diopside-type MgCaGe2O6, vanadium dopant on a Mg site, optimal growth conditions for forming the defect | ML-r2SCAN with HSE06 band edges (remark: further charges may be stable) | formation energy (EF = Eg/2) -0.49 eV
(100) Y2SeTe2 surface (Pnma, no. 62) | ML-r²SCAN | ionisation energy 5.46 eV
In3Zn2La8 (Cmmm, no. 65) | ML-r²SCAN | estimated E_gap 0.00 eV
amorphous Ge–As–Sb–Se–S (15 at.% Ge, 16 at.% As, 23 at.% Sb, 24 at.% Se and 22 at.% S) | ML-HSE06 (remark: a learned potential made the glass) | estimated band gap excluding tail states 1.86 eV
amorphous As27Si8S54Se11 | an ML model of a learned potential | volumetric mass density 2.78 g/cm3
ZnErCsTe3 (Cmcm, no. 63) | ML-HSE06 (remark: 4f levels left out) | estimated E_gap 2.09 eV
ZnLa2S4 (Pnma, no. 62), La-on-Zn antisite (La_Zn), optimal growth conditions for forming the defect | ML-r2SCAN with HSE06 band edges (remark: further charges may be stable) | formation energy (EF = Eg/2) 1.08 eV
Rb3Ce3Mg2MnSe10 (Cc) | ML-r2SCAN+rVV10 | me* 35 m_e
Y2S3 (P3, no. 143), Y self-interstitial (Y_i), optimal growth conditions for forming the defect | ML-r2SCAN with HSE06 band edges (remark: further charges may be stable) | formation energy (EF = Eg/2) -0.82 eV
P41212 SiO2(001) on P63mc InN(0001)A | ML-r2SCAN+rVV10 with HSE06 band edges | valence band discontinuity ΔEv (positive if higher in SiO2) -2.58 eV
Ag2Zn11MnCa2 (R3, no. 146) | ML-r²SCAN | shear modulus G 28.1 GPa
Li4Zn3V3O12Cl (P3m1) | ML-r²SCAN | formation enthalpy -2.28 eV atom⁻¹